Crystal  Space group  Method  ρ_0λ product [×10⁻¹⁶ Ω m²]
ZrAuGaSn  Pmmm  ML-r²SCAN  13.9
tetragonal Ca₁₅Sc₅In₄Au₈  I4/mcm, no. 140  ML-r²SCAN  49.3
tetragonal LaFeSb₃  I4mm, no. 107  ML-r²SCAN  25.8
orthorhombic Y₅AuHf₂  Pbam, no. 55  ML-r²SCAN  29.2